{"formula": "InTaO4(11-1) [P2/c] with a Pt(100) [Fm-3m] overlayer, coincidence cell 3", "xc": "ML-r2SCAN+rVV10", "remark": "this method failed a lab check", "ideal work of separation [J/m²]": 1.4}
{"formula": "Cr3NiB2", "sg": "Fmm2", "xc": "ML-r2SCAN", "B_0 [GPa]": 233}
{"formula": "Ga2Te2Se", "sg": "Imm2", "xc": "ML-r2SCAN+rVV10", "B_0 [GPa]": 31}
{"formula": "Ru2B3 on ZnSe(001)", "xc": "ML-r2SCAN", "interfacial energy γ [J/m²]": 1.5}